# ML estimates for possibly hypothetical materials

crystal; space group; theory; result
NaMnVO4; Pnma, no. 62; ML-HSE06; reflectance below the gap 0.098
Gd3Pd4As4; Pmma, no. 51; ML-r2SCAN; mean sound speed 2.49 km/s
SrLa2Pt18; Amm2, no. 38; ML-r2SCAN; interband ε2 (1.25 eV) 38.1
NaH2P3O9; P-1; ML-r2SCAN; elastic constant (C12) 16 GPa